Machine-learning estimates for possibly hypothetical materials (not simulated directly).

ML-DFT-r2SCAN gives TiNb4Mn5 (Amm2) an imaginary part of the dielectric constant due to interband transitions at 0.75 eV of 32.3.

ML-DFT-r2SCAN predicts that cubic Nb₂WMo (#225) has an imaginary part of the dielectric constant due to interband transitions at 0.75 eV of 29.4.

ML-DFT-r2SCAN gives rhombohedral Hf₃Lu₆SiB₂ (#166) an imaginary part of the dielectric constant due to interband transitions at 0.75 eV of 36.7.

ML-DFT-r2SCAN predicts that orthorhombic ZrSc₉P₂PdSe₄ (#31) has an imaginary part of the dielectric constant due to interband transitions at 0.75 eV of 36.6.

ML-DFT-r2SCAN gives rhombohedral Dy₂FeCo₃ (#166) an imaginary part of the dielectric constant due to interband transitions at 0.75 eV of 41.0.

ML-DFT-r2SCAN predicts that orthorhombic Mg₆Pt₅Sn (#71) has an imaginary part of the dielectric constant due to interband transitions at 0.75 eV of 59.

ML-DFT-r2SCAN predicts that hexagonal Co₃Ni₂Pt (#191) has an imaginary part of the dielectric constant due to interband transitions at 0.75 eV of 51.

ML-DFT-r2SCAN predicts that orthorhombic Ba₃Sn₂Pt₃ (#63) has an imaginary part of the dielectric constant due to interband transitions at 0.75 eV of 29.7.

ML-r2SCAN+rVV10 gives trigonal Pd₂SnSe₃ (#164) an imaginary part of the dielectric constant due to interband transitions at 0.75 eV of 47.3.

ML-DFT-r2SCAN gives V5Ga4 (P63/mcm) an imaginary part of the dielectric constant due to interband transitions at 0.75 eV of 40.2.

ML-DFT-r2SCAN gives orthorhombic Eu₃Ag₃Al₈ (#71) an imaginary part of the dielectric constant due to interband transitions at 0.75 eV of 42.6.

ML-DFT-r2SCAN predicts that tetragonal Ca₂MnPt₄Ge₃ (#115) has an imaginary part of the dielectric constant due to interband transitions at 0.75 eV of 45.3.

ML-DFT-r2SCAN predicts that monoclinic HfTiV₂SiNi₆ (#6) has an imaginary part of the dielectric constant due to interband transitions at 0.75 eV of 46.8.

ML-DFT-r2SCAN predicts that orthorhombic CaMg₄Rh (#51) has an imaginary part of the dielectric constant due to interband transitions at 0.75 eV of 57.

ML-DFT-r2SCAN gives tetragonal ScMgPt₄Ga₂ (#123) an imaginary part of the dielectric constant due to interband transitions at 0.75 eV of 35.0.

ML-DFT-r2SCAN gives cubic Sc₂Cu₂Ru₂AuCl (#216) an imaginary part of the dielectric constant due to interband transitions at 0.75 eV of 41.3.